These notes report only estimates from a machine-learned model of what the named methods would give, not calculations or measurements. Some random noise has been added.

Entry for an overlayer of CuAu(101) on V$_{2}$C(110) with sulfur at 0.77 monolayer coverage at the buried interface (remark: not checked against measurements): surrogate r²SCAN work of separation (relaxed separated slabs minus the joined interface, per unit area, with the impurity on its preferred side) = 0.7 J m-2.
Turning to the B_i defect attached to a single C4V defect in diamond-cubic Ge (#227) (remark: all defects neutral), the surrogate HSE incremental interstitial binding energy amounts to about 4.13 eV.
The surrogate HSE value of the binding energy (positive if they attract) (between neutral defects) for a Cd–Ge defect pair (Cd_Mg–Ge_Mg) in cubic MgO (Fm-3m, No. 225) is 1.03 eV.
Entry for a defect pair of Mo in an interstitial position and vanadium in an interstitial position in zincblende AlAs (F-43m): surrogate HSE pair binding energy (positive means attraction) for neutral pair from neutral constituents = 1.5 eV.
System: the interface between Os(0001) and Nb$_{2}$O$_{5}$(111) containing 13.9 atoms/nm² of chromium (remark: not checked against measurements); functional: surrogate r²SCAN; relaxed separation work: 2.94 J m-2.
For Ta on Si's site next to interstitial C in diamond cubic Si (Fd-3m), the E$_{bind}$ (energy released on pairing) for neutral defects at the surrogate HSE level of theory is 3.2 eV.
The surrogate r²SCAN+rVV10 data give the work of separation (relaxed, with the impurity staying on whichever surface gives the lower energy) for the interface between Au(111) and MoB(112) containing 4.3 atoms of fluorine per square nanometre (remark: this method has passed no lab check, and failed one on pairs that react) as 1.3 J m-2.
For a layer of Ag(111) on a substrate of Ta-terminated tungsten carbide-type TaN(10$\bar{1}$1) with hydrogen at an areal density of 8.9 nm^-2 sandwiched between them (remark: not checked against measurements), we find the surrogate r²SCAN work of separation (relaxed, with the impurity staying on whichever surface gives the lower energy) to be 0.7 J m-2.
For an extra gold atom between lattice sites where NiSi$_{2}$ meets Si(110) (remark: an idealized interface), surrogate r²SCAN gives the minimum segregation energy (interface minus semiconductor interior, at the most favourable site) as -1.35 eV.
The surrogate HSE result for the binding energy (> 0 is attractive) for neutral pair from neutral constituents of an O interstitial defect complexed with a Ta dopant on an In site in CuAu-type InGaAs2 (chemically ordered alloy) is about 1.81 eV.
Note on the (Ca(Ge)–Fe(i)) defect complex in α-Ge: pairing energy (positive means attraction) for neutral pair from neutral constituents with surrogate HSE is 1.73 eV.
System: a film of La(111) on Hf-terminated HfB$_{2}$(0001) with carbon at 1.67 monolayer coverage at the interface (remark: this method has passed no lab check, and failed one on pairs that react); functional: surrogate r²SCAN+rVV10; relaxed separation energy per unit area: 3.5 J m-2.
The short answer is that the surrogate r²SCAN segregation energy per dopant atom for substitutional selenium on the Ge site at the buried interface of CaSi-covered Ge(110) (remark: an idealized interface) is about -2.4 eV.
For CuZn(110) on Mo$_{2}$C(111) with boron at an areal density of 12.9 nm^-2 between them (remark: not checked against measurements), the surrogate r²SCAN relaxed film-substrate work of separation is 2.3 J m-2.
